Machine-learning estimates, not calculations

When P63/mmc NiSb(10-10) on Pm-3m Ni3Ge(100) is calculated with surrogate r2SCAN+rVV10, the separation work is 3 J/m². When the Sr(111)/B-ended YB2(0001) interface is calculated with surrogate r2SCAN+rVV10 (remark: this method has passed no lab check, and failed one on pairs that react), the ideal work of separation (W_sep) is 3.2 J/m². When KErS2(0001) (R-3m) covered by CaPdF6(10-11) (R-3) is calculated with surrogate r2SCAN+rVV10, the separation work is 1.2 J/m². When Sr(111) on Li2O(110) (antifluorite structure) is calculated with surrogate r2SCAN+rVV10 (remark: this method failed a lab check: a work of adhesion's change between two substrates), the ideal work of separation (W_sep) is 0.6 J/m². When Li3NbO4(110) (I-43m) covered by PdAs2(110) (Pa-3) is calculated with surrogate r2SCAN+rVV10 (remark: this method failed a lab check: work of separation), the separation work is 0.6 J/m². When the Sn(100)/baddeleyite-structured ZrO2(−111) interface is calculated with surrogate r2SCAN+rVV10 (remark: this method failed a lab check: a work of adhesion's change between two substrates), the ideal work of separation (W_sep) is 0.6 J/m². We ran surrogate r2SCAN+rVV10 on TmIn3(110) (Pm-3m) covered by Ag2F(01-11) (P-3m1) and found that its separation work is 2.3 J/m². When Ga2Te5(121) (I4/m) covered by UO3(100) (Pm-3m) is calculated with surrogate r2SCAN+rVV10, the separation work is 0.6 J/m². When Re(0001) (P63/mmc) covered by NiB(010) (Cmcm) is calculated with surrogate r2SCAN+rVV10, the separation work is 4.1 J/m². We ran surrogate r2SCAN+rVV10 on B(01-12) (R-3m) covered by Nb3Sn(110) (Pm-3n) (remark: this method failed a lab check: work of separation) and found that its separation work is 4.5 J/m². When CdS(100) (F-43m) covered by Fe4N(100) (Pm-3m) is calculated with surrogate r2SCAN+rVV10 (remark: this method failed a lab check: work of separation), the separation work is 2.7 J/m². When P63/m Ti3Se4(10-10) on P63mc CdBr2(0001) [4H polytype] is calculated with surrogate r2SCAN+rVV10 (remark: this method failed a lab check: work of separation), the separation work is 0.5 J/m².